| Formula | Symmetry | Case | Method | Remark | Result |
|---|---|---|---|---|---|
| Sc5PS5 | C2/m | - | ML-r2SCAN meta-GGA | - | inverse volume compressibility 87 GPa |
| InIrZr | No. 189 | - | ML-r2SCAN meta-GGA | - | theoretical density 12 g cm⁻³ |
| Cu2PtZn | No. 160 | - | ML-r2SCAN+rVV10 | - | lightness (L*) 83 |
| AlNiZn2 | I4/mmm | - | ML-r2SCAN meta-GGA | - | Im(ε) at 633 nm 25 |
| Al3Ca3Pd2Y | No. 221 | - | ML-r2SCAN meta-GGA | - | quasi-static Q_LSPR (−ε1/ε2) at 633 nm 0.3 |
| zincblende MgO | - | oxygen self-interstitial, at the chemical potential limit most favorable to the defect | ML-r2SCAN with HSE06 band edges | further charges may be stable | defect formation energy at the valence band maximum (q = +1) 1.9 eV |
| LaPtPd2 | Cmcm | - | ML-r2SCAN meta-GGA | - | smallest intraband plasma frequency 3.0 eV |
| RaCdGaCuS4 | P2 | - | ML-r2SCAN meta-GGA | - | highest LO frequency of the IR-active modes 373 1/cm |
| AuCuGe2Sr | No. 119 | - | ML-r2SCAN meta-GGA | - | Poisson's ratio ν 0.30 |
| Al4Lu2Ni5 | No. 69 | - | ML-r2SCAN meta-GGA | - | imaginary part of the dielectric constant due to interband transitions at 0.5 eV 92 |
| Fe2SiAs | P4/mmm | - | ML-r2SCAN meta-GGA | - | imaginary part of the dielectric constant due to interband transitions at 2 eV 22 |
| C21H28Cl6O3 | No. 1 | - | ML-r2SCAN+rVV10 | - | atomisation energy per atom 4.4 eV/atom |
| Cl4Rb2Zn | No. 62 | - | ML-r2SCAN+rVV10 | - | energy distance from the lowest conduction band to the next 0.8 eV |
| film of LaPt2 (110) on CaP (10-10) | - | - | ML-r2SCAN+rVV10 with HSE06 band edges | this method failed a lab check | p-type SBH 0.6 eV |
| Fe2PRh5 | No. 55 | - | ML-r2SCAN meta-GGA | - | V/N 13 Å³ per atom |
| Au4GeSr2Zn3 | No. 115 | - | ML-r2SCAN meta-GGA | probably metallic, and in good metals electrons carry most of the heat | κL,min 0.43 W/mK |